Estimated by a model fitted to DFT

Fm-3m TiN(100) deposited on Fm-3m NdSb(100) / ML-r2SCAN+rVV10 / W_sep: 0.9 J/m^2
Pm-3m FeNi₃(100) deposited on P4₂/mnm TaO₂(100) / ML-r2SCAN+rVV10 / W_sep: 2.31 J/m^2
Pt(111) deposited on Sr-terminated SrVO₃(001) / ML-r2SCAN+rVV10 (remark: this method has passed no lab check, and failed one on pairs that react) / W_sep: 1.62 J/m^2
P6₃/mmc MnSb(10-10) deposited on Pm-3m Ti₃AlN(110) / ML-r2SCAN+rVV10 / W_sep: 3.05 J/m^2
P-6m2 MoP(0001) deposited on Pm-3n W(110) / ML-r2SCAN+rVV10 / W_sep: 5.3 J/m^2
Pm-3m KTaO₃(110) deposited on R-3m NaLuS₂(10-14) / ML-r2SCAN+rVV10 / W_sep: 0.82 J/m^2
Pm-3m ErMg(110) deposited on Pm-3m SmRh(110) / ML-r2SCAN+rVV10 / W_sep: 2.53 J/m^2
Ir(111) on GeO2(110) (rutile structure) / ML-r2SCAN+rVV10 (remark: this method failed a lab check: a work of adhesion's change between two substrates) / W_sep: 1.25 J/m^2
Hf(0001) deposited on B-terminated YB₂(0001) / ML-r2SCAN+rVV10 (remark: this method has passed no lab check, and failed one on pairs that react) / W_sep: 7.56 J/m^2
Fm-3m Cu(111) deposited on Fm-3m SnTe(110) / ML-r2SCAN+rVV10 (remark: this method failed a lab check: work of separation) / W_sep: 1.41 J/m^2
P4/mmm TiAl(101) deposited on Pm-3m MgAg(110) / ML-r2SCAN+rVV10 / W_sep: 2.29 J/m^2
P6/mmm ZrB₂(10-11) deposited on Fm-3m NaCl(110) / ML-r2SCAN+rVV10 (remark: this method failed a lab check: work of separation) / W_sep: 0.73 J/m^2
P6₃/mmc Nb₂AlC(0001) deposited on R-3m GeSb₂Te₄(0001) / ML-r2SCAN+rVV10 (remark: this method failed a lab check: work of separation) / W_sep: 2.42 J/m^2
Fm-3m Rb₂O(111) deposited on I4/mcm TlSe(100) / ML-r2SCAN+rVV10 / W_sep: 0.45 J/m^2
Pm-3m TbHg(110) deposited on F-43m NbRuSb(100) / ML-r2SCAN+rVV10 (remark: this method failed a lab check: work of separation) / W_sep: 2.49 J/m^2
I4/mcm Mo₂B(001) deposited on I4₁/a SrWO₄(001) / ML-r2SCAN+rVV10 (remark: this method failed a lab check: work of separation) / W_sep: 1.61 J/m^2